Output of a DFT surrogate for possibly hypothetical materials (not first-principles results)

| Compound | Symmetry | Case | Method | Remark | Result |
|---|---|---|---|---|---|
| 4H SiC(10-10) on P42/nmc HfO2(001), fit 2 | - | - | ML-r2SCAN+rVV10 with HSE06 band edges | - | valence band offset Ev(SiC) − Ev(HfO2) 3.03 eV |
| trinickel silicide | Cmcm, orthorhombic | (110) surface plane | ML-r2SCAN meta-GGA | - | WF 4.72 eV |
| GaY/a-Al2O3 interface, with 4.5 O/nm² at the interface | - | - | ML-r2SCAN meta-GGA | a learned potential made the glass | unrelaxed interfacial separation energy per unit area 2.98 J/m² |
| BaLu2O4 | Cmcm | - | ML-r2SCAN meta-GGA | - | bulk modulus 132 GPa |
| NaCrH3 | C2/m | - | ML-HSE06 hybrid DFT | - | predicted bandgap 1.53 eV |
| FeBAs | Amm2 | - | ML-r2SCAN, from the Fermi surface | - | average unscreened plasma frequency 1.96 eV |
| hexagonal MoP (0001) on cubic Ge (100), coincidence cell 2 | - | - | ML-r2SCAN+rVV10 with HSE06 band edges | this method failed a lab check | n-SBH 0.62 eV |
| ZnBeTeS | R3m, rhombohedral | - | ML-HSE06 hybrid DFT | - | predicted bandgap 2.42 eV |
| Zr4AlC3 | P63/mmc | - | ML-r2SCAN meta-GGA | - | formation energy from the elements -0.89 eV per atom |
| RbCeBr5 | C2/c, monoclinic | - | ML-r2SCAN+rVV10 | - | formation energy from the elements -1.85 eV per atom |
| P63/mmc Zr(0001) on P63mc Ru7B3(0001) | - | - | ML-r2SCAN+rVV10 | this method failed a lab check | W_sep 5.58 J/m² |
| AgIn5Te8 | P-42m | (101) surface, from the bulk band edges | ML-r2SCAN+rVV10 | - | VBM depth below vacuum 5.38 eV |